Predictions of a model fitted to DFT for possibly hypothetical materials (not calculations)

We ran ML-r²SCAN on Ca₆Sb₂OCl in Fm-3m and found that its interband part of Im ε(ω) at a photon energy of 0.75 eV is 10.5.
We ran ML-r²SCAN on AgPt2Zn in P4/mmm and found that its interband part of Im ε(ω) at a photon energy of 0.75 eV is 18.8.